Formula, Symmetry, System, Functional, Remark, Result
arsenic(0001)–monolayer WSi2N4 interface, -, -, ML-r2SCAN+rVV10 with HSE06 band edges, this method failed a lab check, n-type SBH 1.5 eV
Pm-3m LiTl(100)/Fm-3m barium fluoride (111) interface, -, -, ML-r2SCAN+rVV10 with HSE06 band edges, this method failed a lab check, n-type SBH 1.7 eV
amorphous Sb69Si16Se15, -, -, ML-r2SCAN+rVV10, a learned potential made the glass, formation energy per atom 0.1 eV per atom
barium(110) on a zinc oxide (11−20) substrate, -, -, ML-r2SCAN+rVV10, this method failed a lab check, interfacial work of separation 1.6 J/m²
Sr2Eu4Hf2Ga(010), #70, -, ML-r²SCAN, -, electron work function 2.6 eV
Cu4HfS4, #121, -, ML-HSE06, -, predicted electronic band gap 2.8 eV
Nb12MoO33, #5, "Mo–Nb exchange defect, charge: 0", ML-r²SCAN, -, antisite pair formation energy (nearby sites) 0.3 eV
V6AuAl5(011), #71, -, ML-r2SCAN+rVV10, -, electron work function 4.1 eV
AlxGa1−xP (x = 0.0625)/In0.1875Al0.8125As0.125P0.875 heterostructure grown on Ge(001), -, -, ML-HSE06 with spin–orbit coupling, this method failed a lab check, CBM of In0.1875Al0.8125As0.125P0.875 relative to Al0.0625Ga0.9375P -0.1 eV
MgPtBi2(10-11), #164, -, ML-r²SCAN, -, electron work function 4.0 eV
amorphous Si0.62Hf0.38O1.085N0.61, -, -, ML-r2SCAN+rVV10, a learned potential made the glass, elastic modulus (E) 133 GPa
ordered YSb0.8P0.2, #82, -, ML-r²SCAN, -, formation energy from the elements -1.4 eV per atom
amorphous Pb44In10Se46, -, -, ML-r2SCAN with HSE06's shift, a learned potential made the glass; this method failed a lab check, predicted E_g (Tauc) 1.1 eV
osmium diboride in contact with InAlP2(001), -, -, ML-r2SCAN with HSE06 band edges, this method failed a lab check, n-type SBH 1.0 eV
Tl3InSe3, Cmc21, -, ML-r2SCAN+rVV10, -, predicted electronic band gap 1.1 eV
Cr9Mo6P3W2O52, #1, -, ML-r2SCAN+U, -, formation energy from the elements -2.0 eV per atom
LaVO4, #141, Si_V, "an ML model of the study of a defect (r2SCAN, against HSE06's band edges)", further charges may be stable, "formation energy of the defect with the Fermi level at mid-gap, under growth conditions that favour it 0.5 eV"
Sr3Mo3N3O16, #2, -, ML-r2SCAN+U and HSE06, -, clamped-ion dielectric permittivity ε(∞) 3.3
Mg2SnGeP4, I-4, In on Sn's site, ML-HSE06, further charges may be stable, (0/-1) defect level above the top of the valence band 0.1 eV
BiAlxSc1−xO3 (x = 0.75)/KNbxSb1−xO3 (x = 0.5) heterostructure grown on SrTiO3(001), -, -, an ML model of a dielectric-dependent hybrid with spin–orbit coupling, this method failed a lab check, VBM of BiAl0.75Sc0.25O3 relative to KNb0.5Sb0.5O3 1.1 eV
Zn7PbCu16O24, Pmmm, -, "ML-r2SCAN+U, with HSE06's ε∞", -, ε_s 12
a-SiO2/a-HfO2 heterostructure with a ternary oxide interlayer of 50 cation% Mg and 50 cation% Ho, -, -, ML-r²SCAN, a learned potential made the glass; this method failed a lab check; the HfO2 is largely crystalline, threshold voltage shift ΔV_th -0.34 V
Sc4ZrN5, #87, -, ML-r²SCAN, -, bulk elastic modulus 225 GPa
Pb(001) on MgTiO3(0001) (ilmenite structure), -, -, ML-r2SCAN+rVV10 with HSE06 band edges, -, n-type SBH 2.0 eV